Estimates for ideal, clean interfaces

RuO₂ (100) [P4₂/mnm] covered by Co (111) [Fm-3m]; surrogate r2SCAN+rVV10; work of separation 3.08 J/m^2
I4/mmm Y2BiO2(101) on Cmcm ZrSi2(001); surrogate r2SCAN+rVV10; work of separation 1.29 J/m^2
P4/mmm NbIr(100) on P-6m2 TaN(11-20); surrogate r2SCAN+rVV10; work of separation 4.98 J/m^2
CuAlO₂ (11-20) [P6₃/mmc] covered by Mo₂N (101) [I4₁/amd]; surrogate r2SCAN+rVV10 (remark: this method failed a lab check: work of separation); work of separation 2.17 J/m^2
Cmcm Pd3Te2(010) on I-42d ZnSnP2(110); surrogate r2SCAN+rVV10 (remark: this method failed a lab check: work of separation); work of separation 1.43 J/m^2
LaZn (110) [Pm-3m] covered by W (100) [Im-3m]; surrogate r2SCAN+rVV10; work of separation 3.77 J/m^2
Fm-3m ScS(100) on Fm-3m Co2MnGa(110); surrogate r2SCAN+rVV10; work of separation 1.92 J/m^2
I4/mmm TiAl3(112) on Fm-3m ScB12(100); surrogate r2SCAN+rVV10; work of separation 3.79 J/m^2
NiSi₂ (110) [Fm-3m] covered by Nb₅B₆ (010) [Cmmm]; surrogate r2SCAN+rVV10; work of separation 3.98 J/m^2
Pm-3m LaZn(111) on P213 CoSi(111); surrogate r2SCAN+rVV10; work of separation 3.05 J/m^2
P63/mmc Re(10-11) on Pm-3m ErMg(111); surrogate r2SCAN+rVV10; work of separation 3.57 J/m^2
AgIn₅Se₈ (001) [P-42m] covered by RuSe₂ (100) [Pa-3]; surrogate r2SCAN+rVV10; work of separation 0.76 J/m^2